Note: every value here is a machine-learned estimate of the named method's result; none was calculated or measured. Some random noise has been added.

Going by ML-predicted r2SCAN, the segregation energy (dopant energy at the best interface site minus that inside the semiconductor) for interstitial Pt where ScZn12 meets Si(111) (remark: an idealized interface) should be -2.2 eV.
ML-predicted r2SCAN best-site segregation energy for substitutional Sn on the Si site at the interface of Si(001) with an overlayer of Mo (remark: an idealized interface): -0.1 eV.
In the case of an interstitial S atom paired with an interstitial Zr atom at nearest-neighbour distance in BeO (P63mc), the binding energy (neutral pair relative to its separate neutral parts, positive if bound) from ML-predicted HSE06 is about 6.23 eV.
Modelling a single Te atom replacing O next to the Zn_Si substitutional defect in α-quartz SiO2 with ML-predicted HSE06, one finds that the binding energy (energy released when two neutral defects form a neutral pair) is 3.94 eV.
With the ML-predicted HSE06 functional, the binding energy (neutral pair relative to its separate neutral parts, positive if bound) for the In-on-Ge substitution next to H at a site normally held by Ge in SiGe works out to 1.0 eV.
ML-predicted r2SCAN predicts the relaxed film-substrate work of separation for an interface holding 10.0 S atoms per square nanometre between K(110) and Hf-ended aluminium diboride-type HfB2(0001) (remark: not checked against measurements) to be 1.0 J/m2.
This section concerns the Sr(111)/Ta-ended Ta2N(10-11) (ε-Fe2N structure) interface with an amount of S equivalent to 1.71 ML (remark: this method has passed no lab check, and failed one on pairs that react), whose relaxed film-substrate work of separation in ML-predicted r2SCAN+rVV10 is about 2.1 J/m2.
Checked the ML-predicted HSE06 neutral complex binding energy for Ta on the Ga sublattice adjacent to Se occupying one P site in zinc-blende GaP and got 0.37 eV.
Method: ML-predicted r2SCAN; property: segregation energy (dopant energy at the best interface site minus that inside the semiconductor); structure: the Mg_Si substitutional defect at the plane of contact between MnSi (FeSi type) and SiGe(001) (remark: an idealized interface); value: -1.8 eV.
The ML-predicted r2SCAN+rVV10 interfacial work of separation for Nb(110)/Ti-ended Mn5Si3-type Ti5Si3(0001) with 1.11 ML of S between film and substrate (remark: this method has passed no lab check, and failed one on pairs that react) is 3.4 J/m².
